# A fitted model's guesses for real and hypothetical materials (not simulated directly)

When a rhombohedral Bi4Te3(10-11)/cubic Mg3NF3(100) heterostructure is calculated with ML-r²SCAN+rVV10 with HSE06 band edges, the valence band offset ΔEv (positive if lower in Mg3NF3) is 2.41 eV.
We ran ML-r²SCAN+rVV10 with HSE06 band edges on Fm-3m Ar(111) on F-43m GaSb(111)A and found that its valence band offset ΔEv (positive if lower in GaSb) is -6.59 eV.